Estimated by a model fitted to DFT

| Crystal | System | Theory | Migration barrier [eV] |
|---|---|---|---|
| tetragonal zirconia | migration of the S_O–V_O pair, +2 charge state | ML-predicted r2SCAN meta-GGA | 1.47 |
| wurtzite beryllium oxide | S_i migration, neutral | estimated HSE06 hybrid DFT | 1.57 |
| hexagonal boron nitride | Cr_i migration, neutral | ML-r2SCAN meta-GGA | 0.34 |
| bixbyite yttrium oxide | Hf_i migration, +4 charge state | surrogate r2SCAN meta-GGA | 2.07 |